Estimates, from a fitted model

Table. ML-estimated band gap E_g [electronvolts].
YHS | 2.7
AlGe2Bi3Se8 | 0.74
Hg0.06Cd0.94Cl2 | 5.7
Eu3SmO6 | 3.9
Tl2Cd(SnS3)2 | 2.0
NbTlS3 | 0.9
As2Se2.25S0.75 | 1.9
NaInW2O6 | 1.1